Rough figures, taken from calculations and perturbed at random

Calculations on fluorine at the oxygen position next to tin at the zinc position in ZnO with approximate hybrid DFT (HSE06) yield a binding energy (positive if they attract) (Fermi level at the valence band's top) of -1.58 eV.
Calculations on silicon at the scandium position next to silicon at the scandium position in bixbyite Sc2O3 with approximate hybrid DFT (HSE06) yield a binding energy (positive if they attract) (between neutral defects) of 1.56 eV.
Calculations on silver at a substitutional site next to an interstitial hydrogen atom in Si with approximate hybrid DFT (HSE06) yield a binding energy (positive if they attract) (Ag_Si(0) + H_i(-1) → Ag_Si–H_i(-1)) of 1.5 eV.
Calculations on an arsenic vacancy defect next to an interstitial hydrogen atom in AlAs with approximate hybrid DFT (HSE06) yield a binding energy (positive if they attract) (between neutral defects) of 3.24 eV.
Calculations on calcium at the aluminum position next to silicon at the aluminum position in α-Al2O3 with approximate hybrid DFT (HSE06) yield a binding energy (positive if they attract) (Fermi level at mid-gap) of 0.48 eV.
Calculations on nitrogen at the oxygen position next to silicon at the gallium position in monoclinic InGaZnO4 (P2/m) (alloy with ordered site occupancy) with approximate hybrid DFT (HSE06) yield a binding energy (positive if they attract) (N_O(-1) + Si_Ga(+1) → N_O–Si_Ga(0)) of 0.58 eV.
With approximate hybrid DFT (HSE06), we obtain for N on O's site next to Ti on In's site in bixbyite In2O3 (Ia-3) a binding energy (positive if they attract) (between neutral defects) of 1.15 eV.
Calculations on Mg on Ga's site next to a vacancy of P in zinc-blende GaP (F-43m) with approximate hybrid DFT (HSE06) (remark: v_P can rearrange into a lower defect) yield a binding energy (positive if they attract) (between neutral defects) of 2.38 eV.
Calculations on iron at the gallium position next to zirconium at the gallium position in monoclinic Ga2O3 with approximate hybrid DFT (HSE06) yield a binding energy (positive if they attract) (Fe_Ga(0) + Zr_Ga(+1) → Fe_Ga–Zr_Ga(+1)) of 0.53 eV.
Calculations on scandium at the hafnium position next to tin at the hafnium position in monoclinic HfO2 with approximate hybrid DFT (HSE06) (remark: the host may rearrange around Sc_Hf(+1)) yield a binding energy (positive if they attract) (Sc_Hf(+1) + Sn_Hf(+1) → Sc_Hf–Sn_Hf(+2)) of 0 eV.
Calculations on aluminum at the silicon position next to a carbon-on-silicon antisite in 4H-SiC (P63mc) with approximate hybrid DFT (HSE06) yield a binding energy (positive if they attract) (Fermi level at the valence band's top) of 0.32 eV.
Calculations on the nitrogen-vacancy (NV) center in cubic C (Fd-3m) with approximate hybrid DFT (HSE06) yield a binding energy (positive if they attract) (N_C(-1) + v_C(-1) → N_C–v_C(-2)) of 4.09 eV.